Surrogate-model predictions for known or invented materials.

[ML-r²SCAN+U] cubic lead gallium oxide PbGaO3 [Pm-3m, cubic]: absorptive part ε2 of the complex permittivity for 633 nm light = 1
[ML-r2SCAN meta-GGA] tetragonal nickel iridium antimonide NiIr6Sb [P4/mmm, tetragonal]: absorptive part ε2 of the complex permittivity for 633 nm light = 39
[ML-r²SCAN+rVV10] rhombohedral ordered GeTe0.5S0.5 [R3m, rhombohedral]: absorptive part ε2 of the complex permittivity for 633 nm light = 13
[ML-r2SCAN meta-GGA] hexagonal scandium niobium nitride ScNb4N6 [P-6m2, hexagonal]: absorptive part ε2 of the complex permittivity for 633 nm light = 12
[ML-r2SCAN meta-GGA] tetragonal Y2Ag5Ga2 intermetallic [P4/mmm, tetragonal]: absorptive part ε2 of the complex permittivity for 633 nm light = 12
[ML-r2SCAN meta-GGA] tetragonal La2RhPd3Al4 intermetallic [P-4m2, tetragonal]: absorptive part ε2 of the complex permittivity for 633 nm light = 14
[ML-r2SCAN meta-GGA] monoclinic Ag2 Ga4 Mg2 Si1 Sn6 [P21/m, monoclinic]: absorptive part ε2 of the complex permittivity for 633 nm light = 29
[ML-r2SCAN meta-GGA] orthorhombic SrMn2Al intermetallic [Cmcm, orthorhombic]: absorptive part ε2 of the complex permittivity for 633 nm light = 15
[ML-r2SCAN meta-GGA] hexagonal Sr2Ni6Zn3 intermetallic [P-62m, hexagonal]: absorptive part ε2 of the complex permittivity for 633 nm light = 19
[ML-r2SCAN meta-GGA] tetragonal NbNi3Au2 intermetallic [P4/mmm, tetragonal]: absorptive part ε2 of the complex permittivity for 633 nm light = 23
[ML-r2SCAN meta-GGA] Ag5Ru4Fe [P4/mmm]: absorptive part ε2 of the complex permittivity for 633 nm light = 29
[ML-r2SCAN meta-GGA] tetragonal SrGa2AlSn intermetallic [I4mm, tetragonal]: absorptive part ε2 of the complex permittivity for 633 nm light = 29